formula  space group  functional  shear modulus of elasticity [GPa]
RaTiSeOF2  Amm2  ML-r2SCAN+rVV10  34.1
VTi₁₀CN₇  P2₁/m  ML-DFT (r2SCAN)  149